Estimates, from a fitted model

Each compound, then its ML-estimated highest phonon frequency [wavenumbers]
Fe1 Ni1 S2 = 378
Ca1 K2 O6 Rh2 = 692
NdZnGe = 239
CsLa(WS4)2 = 500
Nd2 O12 S3 W1 = 1176
As1 Fe2 Li1 P1 = 443
Ag2 Mn1 O4 Zn1 = 650
O21 P6 Tm4 = 1180